BaCaTe2O4(120) surface in P21/c, no. 14, from the bulk band edges by ML-hybrid DFT (HSE06) => VBM depth below vacuum 4.9 eV
NaRbZrO3 in C2/c, no. 15 by ML-DFT (r2SCAN) => effective mass of holes 3 mₑ
SrCaSiO4 (calcium strontium orthosilicate) in P3m1, no. 156 by ML-DFT (r2SCAN) => modulus of rigidity (G) 44 GPa
Sr2CaSb3Br2ClO6 in P-1, no. 2 by ML-DFT (r2SCAN) (remark: without LO-TO splitting) => highest phonon wavenumber at q = 0 (without LO–TO splitting) 702 1/cm
a-Al2O3 with a largely disordered CaTl metal gate by ML-DFT (r2SCAN) (remark: a learned potential made the glass) => unrelaxed work of separation 2.6 J m⁻²
Mg2AsO4 in Pnma, no. 62, W-for-As substitution, in the growth that favours it most by ML-r²SCAN with HSE06 band edges (remark: further charges may be stable) => E_form (EF at midgap) 1.9 eV
ScPdCu(001) surface in I4mm, no. 107 by ML-DFT (r2SCAN) => work function Φ 4.4 eV
a-SiO2 with a Ti3Ag metal gate by ML-DFT (r2SCAN) (remark: a learned potential made the glass) => unrelaxed work of separation 1.6 J m⁻²
KSrH9Si2O10(1-10) surface in P-1, no. 2 by ML-r²SCAN+U => VBM depth below vacuum 6.2 eV
Na2TaNbO6 in R3, no. 146, Na antisite on the Nb site by ML-r²SCAN with HSE06 band edges (remark: further charges may be stable) => transition level ε(0/+1) measured from the VBM 1.5 eV
interface between CoAl (110) and YVO4 (100) (zircon type) by ML-r²SCAN+rVV10 (remark: this method failed a lab check) => interfacial work of separation 0.9 J m⁻²
P3121 Se(10-10) on P-6m2 GaSe(0001) by ML-r²SCAN+rVV10 (remark: this method failed a lab check) => interfacial work of separation 0.2 J m⁻²